# Predictions of a model fitted to DFT for materials that may not exist (not calculations)

crystal  space group  functional  cohesive energy with SOC [eV per atom]
orthorhombic Ta4VMo3  Pmmm  ML-r²SCAN  6.66